Neither calculated nor measured, every value below is a machine-learned model's estimate of what the named method would find. Some random noise has been added.

For a system consisting of Cl on O's site next to interstitial O in Si2N2O (Cmc21), the surrogate HSE06 pair binding energy (neutral pair from neutral constituents, positive if bound) is about 4.8 eV.
Result for the C_W substitutional defect adjacent to a single titanium adatom in monolayer WS2, surrogate HSE06 level, binding energy (separated minus paired, all defects neutral): 6.2 eV.
For the pair binding energy (positive means attraction) for neutral defects of a Co–F defect pair (Co(i)–F(i)) in cubic yttrium oxide (Ia-3), surrogate HSE06 yields 3.9 eV.
This section concerns Pb (001) bonded to WSi2 (110) (molybdenum disilicide structure) with 2.1 atoms of oxygen per square nanometre in between (remark: not checked against measurements), whose interfacial work of separation in surrogate r2SCAN is 0.9 J m⁻².
The surrogate HSE06 prediction for the binding energy of the complex (neutral pair from neutral constituents, positive if bound) of the platinum-sulfur pair (Pt_Ge–S_i) in zincblende SiGe (alloy with ordered site occupancy) is about 0.77 eV.
Turning to the S_i defect attached to the vacancy-dopant cluster As4V in elemental silicon, the surrogate HSE06 sequential binding energy (energy with which the preformed neutral cluster holds one further neutral interstitial) amounts to 0.8 eV.
Surrogate r2SCAN predicts the relaxed separation work (lower of the values for leaving the impurity on the film or on the substrate) for the V (110)/V-ended V2AlC (0001) (211 MAX structure) boundary decorated with 12.2 atoms of chlorine per square nanometre (remark: not checked against measurements) to be 1.5 J m⁻².
